Neural-network predictions for possibly hypothetical materials (not first-principles results):

HfSiO<sub>4</sub> with a NiSb metal gate was studied in ML-r²SCAN (remark: a learned potential made the glass), where its unrelaxed work of separation equals 0.08 J m⁻². Within ML-r²SCAN, crystalline SiWC2 on amorphous Al2O3 with 2 O/nm² between them (remark: a learned potential made the glass) is found to have an unrelaxed work of separation of 2.30 J m⁻². Within ML-r²SCAN, Al<sub>2</sub>O<sub>3</sub> with a Ca<sub>3</sub>Ga metal gate (remark: a learned potential made the glass) is found to have an unrelaxed work of separation of 2.76 J m⁻². HfO<sub>2</sub> with a largely disordered Zn metal gate, with 2 O/nm² at the interface was studied in ML-r²SCAN (remark: a learned potential made the glass), where its unrelaxed work of separation equals 2.04 J m⁻². Within ML-r²SCAN, Al<sub>2</sub>O<sub>3</sub> with a Zn<sub>3</sub>Ti metal gate, with 4.5 O/nm² at the interface (remark: a learned potential made the glass) is found to have an unrelaxed work of separation of 2.63 J m⁻². ZrO<sub>2</sub> with an Y<sub>3</sub>Au metal gate, with 7 O/nm² at the interface was studied in ML-r²SCAN (remark: a learned potential made the glass), where its unrelaxed work of separation equals 4.19 J m⁻². Within ML-r²SCAN, SiO<sub>2</sub> with a Co<sub>3</sub>Hf metal gate (remark: a learned potential made the glass) is found to have an unrelaxed work of separation of 1.82 J m⁻². Al<sub>2</sub>O<sub>3</sub> with a crystalline Pt<sub>3</sub>Re metal gate was studied in ML-r²SCAN (remark: a learned potential made the glass), where its unrelaxed work of separation equals 1.58 J m⁻². Bi3Ca on amorphous ZrO2 was studied in ML-r²SCAN (remark: a learned potential made the glass), where its unrelaxed work of separation equals 1.45 J m⁻². Within ML-r²SCAN, Al<sub>2</sub>O<sub>3</sub> with a Ti<sub>3</sub>Ta metal gate, with 4.5 O/nm² at the interface (remark: a learned potential made the glass) is found to have an unrelaxed work of separation of 2.89 J m⁻². MgSi on amorphous Al2O3 was studied in ML-r²SCAN (remark: a learned potential made the glass), where its unrelaxed work of separation equals 1.98 J m⁻². Within ML-r²SCAN, largely disordered Cu3Lu on amorphous HfO2 (remark: a learned potential made the glass) is found to have an unrelaxed work of separation of 3.30 J m⁻². Within ML-r²SCAN, Al<sub>2</sub>O<sub>3</sub> with a largely disordered HfPt metal gate (remark: a learned potential made the glass) is found to have an unrelaxed work of separation of 3.83 J m⁻². ZrO<sub>2</sub> with a Tl<sub>3</sub>Mg metal gate was studied in ML-r²SCAN (remark: a learned potential made the glass), where its unrelaxed work of separation equals 0.99 J m⁻². Ca on amorphous Al2O3 with 2 O/nm² between them was studied in ML-r²SCAN (remark: a learned potential made the glass), where its unrelaxed work of separation equals 2.86 J m⁻². Al<sub>2</sub>O<sub>3</sub> with an In<sub>3</sub>Zr metal gate was studied in ML-r²SCAN (remark: a learned potential made the glass), where its unrelaxed work of separation equals 0.64 J m⁻².